Estimates, from a fitted model

Table. ML-estimated characteristic Debye temperature [K].
ZrC₄Cu = 416
intermetallic La(CuMn)₂ = 230
Ge₃La = 288
Al5CoCrFeMnZn = 460
intermetallic CeGa₂Ir₃ = 310
intermetallic ErCu₂.₅Ga₉.₅ = 320
YCo₂B₂C = 533
La₀.₇₈₄Y₀.₁₉₆Sb₀.₈₁Te₁.₂₁ = 223
Si₀.₅Ge₀.₅O₂ = 458
ZrSnSe₂ (zirconium tin selenide) = 215
Ge₄Ag₇Te₆ = 156
YNiPO = 373
CaSc₂P₂ (calcium scandium phosphide) = 425
Ba2Co2Ni(SeO)2 = 234
intermetallic Au₀.₀₂Co₀.₉₈ = 438
Rh₀.₂₈Pd₀.₈Ge (rhodium palladium germanide) = 304